compound  space group  theory  remark  highest zone-center phonon frequency [cm-1]
Ag₄In₂Np₃F₁₂  R3̄c  ML-r2SCAN+rVV10  without LO-TO splitting  410
Mn₄GeSe₅  I4  ML-r2SCAN+rVV10  without LO-TO splitting  199
Hg₃Ga₃InAl₂O₁₂  Imma  ML-PBE0  without LO-TO splitting  771
Al₂Sr₂Se₅  P1̄  ML-r²SCAN  without LO-TO splitting  439
HfBa₄As₄  P4̄3n  ML-r2SCAN+rVV10  without LO-TO splitting  226
Hf₄InN₂S  P6̄m2  ML-r²SCAN  without LO-TO splitting  514
ZrBa₄N₄  P1̄  ML-r²SCAN  without LO-TO splitting  643
La2Mg2Sc2TaRu  Pmmm  ML-r²SCAN  without LO-TO splitting  250
Lu4MgZn7Ag4Te16  Pc  ML-r2SCAN+rVV10  without LO-TO splitting  231
PbNi₆Cd₂Rb₄F₂₄  P1̄  ML-r2SCAN+U  without LO-TO splitting  526
SnTl₂S₃  P1̄  ML-r2SCAN+rVV10  without LO-TO splitting  359
Sn₃ZrO₈  Cmmm  ML-r²SCAN  without LO-TO splitting  766